Within ML-PBEsol, a Bi₃Ba₄(611) slab in I4̄3d, #220 is found to have a specific surface energy of 0.47 J/m^2.